compound  method  remark  formation energy [eV per atom]
amorphous Si0.57Sc0.43OxNy (N/(N+O) = 0.23)  ML-r2SCAN  a learned potential made the glass  -2.8
amorphous Ta0.72Si0.28OxNy (N/(N+O) = 0.4)  ML-r2SCAN  a learned potential made the glass  -2.1
amorphous Si0.69La0.25Al0.06OxNy (N/(N+O) = 0.21)  ML-r2SCAN  a learned potential made the glass  -2.7
amorphous S11Sb44Si6Te39  ML-r2SCAN+D3  a learned potential made the glass  0.0